Surrogate-model predictions for possibly hypothetical materials:

According to ML-HSE06, a cadmium-on-sulfur antisite in CdCr3S4 (space group Pmn21, No. 31) (remark: further charges may be stable) has a (0/+) donor level above the valence band of 0.96 eV.
At the ML-HSE06 level, a copper interstitial in YCuSe2 (space group Pnma, No. 62) (remark: further charges may be stable) shows a (0/+) donor level above the valence band of 2.16 eV.
At the ML-HSE06 level, a substitutional tin impurity at the indium site in InGa3N4 (space group P3m1, No. 156) (remark: further charges may be stable) shows a (0/+) donor level above the valence band of 1.83 eV.
According to ML-HSE06, Sc vacancy in Ga2ScN3 (space group P-3m1) (remark: further charges may be stable) has a (0/+) donor level above the valence band of 0.75 eV.
According to ML-r2SCAN+rVV10 with HSE06 band edges, F on Se's site in InGeSe (space group R-3m) (remark: further charges may be stable) has a (0/+) donor level above the valence band of 0.63 eV.
According to ML-HSE06, a substitutional nitrogen impurity at the oxygen site in SrSeO3 (space group P21/m, No. 11) (remark: further charges may be stable) has a (0/+) donor level above the valence band of 1.64 eV.
At the ML-r2SCAN with HSE06 band edges level, an interstitial hydrogen atom in Mg3V2O8 (space group R-3m, No. 166) (remark: further charges may be stable) shows a (0/+) donor level above the valence band of 3.11 eV.
At the ML-DD-RSH-CAM level, interstitial H in Hg2GeO4 (space group Fddd) (remark: further charges may be stable) shows a (0/+) donor level above the valence band of 3.27 eV.